* La2GeS11O26 in C2: ML-r²SCAN low-frequency dielectric constant 7.4
* TiDy$_{2}$O$_{5}$ in Cmc2$_{1}$, #36: ML-HSE low-frequency dielectric constant 14.2
* GaFeLu$_{2}$O$_{6}$ in Amm2, #38: ML-r2SCAN+U, with HSE06's ε∞ low-frequency dielectric constant 14.7
* PtBaTeO$_{6}$ in C2, #5: ML-r2SCAN+U and HSE06 low-frequency dielectric constant 9.5
* Ti$_{2}$Ca$_{2}$Si$_{4}$O$_{13}$ in C2, #5: ML-r²SCAN low-frequency dielectric constant 10.2
* RuZr$_{2}$O$_{6}$ in P1, #1: ML-r²SCAN low-frequency dielectric constant 26.6
* HgBa$_{2}$Te$_{2}$I$_{2}$ in C2/m, #12: ML-HSEsol low-frequency dielectric constant 11.3
* Pd3(BO3)2 in Pmn21: ML-PBEsol+U low-frequency dielectric constant 8.9
* BP3O9 in Cc: ML-r²SCAN low-frequency dielectric constant 4.88
* Ti$_{3}$Fe$_{7}$O$_{15}$ in Cc, #9: ML-r2SCAN+U and HSE06 low-frequency dielectric constant 25.0
* SrNaAs in P6$_{3}$/mmc, #194: ML-r²SCAN low-frequency dielectric constant 21.1
* Rb$_{2}$Ti$_{6}$O$_{13}$ (rubidium hexatitanate) in Pmmn, #59: ML-r2SCANh low-frequency dielectric constant 25.9
* V$_{4}$Bi$_{6}$BaO$_{20}$ in P-1, #2: ML-r²SCAN low-frequency dielectric constant 35.4
* W$_{2}$Ga$_{3}$Gd$_{9}$O$_{24}$ in P1, #1: ML-r²SCAN low-frequency dielectric constant 21.8
* CoMgGe$_{2}$O$_{6}$ in R3, #146: ML-r2SCAN+U, with HSE06's ε∞ low-frequency dielectric constant 10.6
* TiLu$_{2}$O$_{5}$ in Cmcm, #63: ML-r2SCANh low-frequency dielectric constant 16.5
* LaLi$_{6}$As$_{3}$ in R3m, #160: ML-r²SCAN low-frequency dielectric constant 22.7
* CaV$_{2}$O$_{6}$ (calcium metavanadate) in Pbam, #55: ML-r²SCAN low-frequency dielectric constant 22.8
* CoGe$_{2}$S$_{4}$ in C2, #5: ML-r²SCAN low-frequency dielectric constant 10.5
* FeLiBr$_{3}$ in Pnma, #62: ML-r2SCAN+U+rVV10 and HSE06 low-frequency dielectric constant 9.4
* InLiKF$_{5}$ in C2/c, #15: ML-r²SCAN low-frequency dielectric constant 6.12
* WCa$_{2}$FeN$_{4}$ in Pbca, #61: ML-r²SCAN low-frequency dielectric constant 14.3
* Y2MnWO8 in I-4: ML-r²SCAN low-frequency dielectric constant 20.5
* Tl3WF7 in R3m: ML-r2SCAN+U and HSE06 low-frequency dielectric constant 17.9